CaAs2O6 [P-31m, no. 162] by ML-r²SCAN → conduction-band effective mass 0.5 m0
Ba3InAs3 [Cmce, no. 64] by ML-r2SCAN+rVV10 → conduction-band effective mass 0.6 m0
MgTa4CdO12 [C2221, no. 20] by ML-r²SCAN → conduction-band effective mass 1.4 m0
C15H11ClO [P-1] by ML-r2SCAN+rVV10 → conduction-band effective mass 6 m0
BaSr3O4 [R-3, no. 148] by ML-r²SCAN → conduction-band effective mass 0.6 m0
RbMgPdF5 [Imma, no. 74] by ML-r²SCAN → conduction-band effective mass 4 m0
C9H14N3O10S3In [P-1, no. 2] by ML-r2SCAN+rVV10 → conduction-band effective mass 10 m0
zinc indate [Imma, no. 74] by ML-r²SCAN → conduction-band effective mass 0.19 m0